crystalline Cu on an amorphous ZrO₂ substrate, with 4.5 interfacial O atoms per nm² by ML-DFT (r2SCAN) (remark: a learned potential made the glass) => work of adhesion Wad for rigid separation 2.66 J/m2
BaPt on an amorphous ZrO₂ substrate, with 4.5 interfacial O atoms per nm² by ML-DFT (r2SCAN) (remark: a learned potential made the glass) => work of adhesion Wad for rigid separation 2.70 J/m2